Estimated by a model fitted to DFT

According to ML-r2SCAN+rVV10, Cmcm ZrSi2(010) on Fm-3m PbS(100) (remark: this method failed a lab check: work of separation) has a work of separation per unit area of 1.8 J/m².
According to ML-r2SCAN+rVV10, Pd₂Si(101̄1) covered by Cd(0001) (remark: this method has passed no lab check, and failed one on pairs that react) has an interface separation energy of 1.9 J/m².
At the ML-r2SCAN+rVV10 level, a rhombohedral Al₂O₃(0001)/trigonal CaMg₂As₂(0001) stack shows a work of separation per unit area of 1.4 J/m².
At the ML-r2SCAN+rVV10 level, a cubic ThN(100)/rhombohedral SnSb₂Te₄(0001) stack (remark: this method failed a lab check: work of separation) shows a work of separation per unit area of 1.4 J/m².
According to ML-r2SCAN+rVV10, a tetragonal BPO₄(100)/hexagonal BeO(101̄0) stack has a work of separation per unit area of 0.4 J/m².
At the ML-r2SCAN+rVV10 level, Zr-terminated CaZrO₃(010) covered by Fe(110) (remark: this method failed a lab check: a work of adhesion's change between two substrates) shows an interface separation energy of 1.7 J/m².
At the ML-r2SCAN+rVV10 level, a cubic ScPt₃(111)/trigonal GeO₂(101̄0) stack (remark: this method failed a lab check: work of separation) shows a work of separation per unit area of 3.1 J/m².
According to ML-r2SCAN+rVV10, I-42d CdGeAs2(100) on I-42d MgGeAs2(100) has a work of separation per unit area of 1.1 J/m².
According to ML-r2SCAN+rVV10, a cubic AlSb(100)/cubic AgCl(100) stack has a work of separation per unit area of 1.1 J/m².
At the ML-r2SCAN+rVV10 level, a cubic SmRh(111)/cubic GaSb(111)A stack (remark: this method failed a lab check: work of separation) shows a work of separation per unit area of 2.3 J/m².
At the ML-r2SCAN+rVV10 level, TaC(110) covered by V(110) (remark: this method has passed no lab check, and failed one on pairs that react) shows an interface separation energy of 5.6 J/m².
According to ML-r2SCAN+rVV10, an orthorhombic PrScO₃(100)/orthorhombic NiFe₂O₄(100) [spinel (110)] stack has a work of separation per unit area of 2.7 J/m².
According to ML-r2SCAN+rVV10, a monoclinic MnPS₃(001)/rhombohedral B₆P(0001) stack has a work of separation per unit area of 1.4 J/m².
At the ML-r2SCAN+rVV10 level, P-3m1 Sb2Te(0001) on Pbam Y4C5(010) shows a work of separation per unit area of 1.9 J/m².
At the ML-r2SCAN+rVV10 level, Pmmn RuB2(001) on P21/m HfTe3(001) shows a work of separation per unit area of 1.5 J/m².
According to ML-r2SCAN+rVV10, an orthorhombic SrSn(111)/cubic Mg₂Si(110) stack (remark: this method failed a lab check: work of separation) has a work of separation per unit area of 1 J/m².
According to ML-r2SCAN+rVV10, a trigonal PtTe₂(0001)/hexagonal PbI₂(0001) stack (remark: this method failed a lab check: work of separation) has a work of separation per unit area of 0.2 J/m².
At the ML-r2SCAN+rVV10 level, P63/mmc Ti2AlN(10-10) on P63/mmc Er(0001) shows a work of separation per unit area of 2.3 J/m².
According to ML-r2SCAN+rVV10, a cubic Cu(100)/orthorhombic MgGeN₂(120) stack (remark: this method failed a lab check: work of separation) has a work of separation per unit area of 2.2 J/m².
According to ML-r2SCAN+rVV10, a tetragonal Zr₅Te₄(100)/cubic Cu₃TaS₄(110) stack (remark: this method failed a lab check: work of separation) has a work of separation per unit area of 0.7 J/m².
According to ML-r2SCAN+rVV10, F-43m InP(110) on C2/m BiSe2(100) has a work of separation per unit area of 0.9 J/m².
According to ML-r2SCAN+rVV10, a cubic BaMoO₃(111)/hexagonal TaS₂(0001) stack has a work of separation per unit area of 2.9 J/m².
At the ML-r2SCAN+rVV10 level, a tetragonal IrO₂(110)/hexagonal Yb₃Si₅(101̄1) stack shows a work of separation per unit area of 3.2 J/m².
According to ML-r2SCAN+rVV10, PdSi(111) covered by CuAu(101) (remark: this method has passed no lab check, and failed one on pairs that react) has an interface separation energy of 2.2 J/m².